Surrogate-model predictions

monoclinic ZrO2 [P21/c], Mg on Zr's site next to interstitial vanadium (V, which isn't a vacancy) | ML-estimated HSE06 (remark: shallow levels aren't counted) | charge-state transition level (+/3+) referenced to the VBM: 0.66 eV
4H-SiC [P63mc], O replacing a C atom beside Lu substituting for Si | estimated HSE06 | binding energy (positive if they attract) (Fermi level at the conduction band's bottom): 1.93 eV
polar orthorhombic HfO2, Lu in place of one Hf atom paired with Ta substituting for Hf | estimated HSE06 (remark: shallow levels aren't counted) | energy of the 0/-1 transition above the valence band top: 4.82 eV